Estimated by a model fitted to DFT

HfSiO4 (I41/amd), As on Hf's site next to N on O's site
functional: ML-estimated HSE06
complex binding energy (As_{Hf}^{-3} + N_{O}^{-1} ⇌ (As_{Hf}–N_{O})^{-4}, positive means attraction): -0.85 eV

zinc-blende silicon carbide, Ti–Sn complex (Ti_{Si}–Sn_{C})
functional: estimated HSE06
complex binding energy (neutral defects, positive means attraction): 0.45 eV